ML-r²SCAN gives MnGa2W (P4/mmm) an interband contribution to ε2 at 0.75 eV of 39.7.
ML-r²SCAN gives Sc₂NiPtB₄ (Amm2) an interband contribution to ε2 at 0.75 eV of 25.4.
ML-r²SCAN predicts that Ba5Au3 (I4/mcm) has an interband contribution to ε2 at 0.75 eV of 42.7.
ML-r²SCAN gives Cr3MoSe8 (Pm) an interband contribution to ε2 at 0.75 eV of 8.7.
ML-r²SCAN gives Ru₃FeN₄ (I-42m) an interband contribution to ε2 at 0.75 eV of 46.0.
ML-r²SCAN gives MgP₅N₆ (Immm) an interband contribution to ε2 at 0.75 eV of 2.21.
ML-r²SCAN gives HfSnRh (I4mm) an interband contribution to ε2 at 0.75 eV of 19.9.
ML-r²SCAN gives Ce₇Y₂₂TaSi₂₃ (I4/mmm) an interband contribution to ε2 at 0.75 eV of 28.2.